Values estimated by a neural network for materials that may not exist

When a neutral vacancy on the O sublattice in MoO2 (molybdenum oxide) [P63/mmc] (O-rich limit) is calculated with ML-HSE06+D3, the E_f is 4.32 eV. When a neutral vacancy on the Sc sublattice in PdSc2Te2 (palladium scandium telluride) [P-3m1] (Sc-rich limit) is calculated with ML-r²SCAN, the E_f is 1.95 eV. When a neutral Sn vacancy in Fe2Sn [Pnma] (Sn-rich) is calculated with ML-r²SCAN, the E_f is 0.99 eV. When a neutral vacancy on the Al sublattice in CaAlGe2 (calcium aluminum germanide) [P-3m1] (Al-rich limit) is calculated with ML-r²SCAN+rVV10, the E_f is 1.48 eV.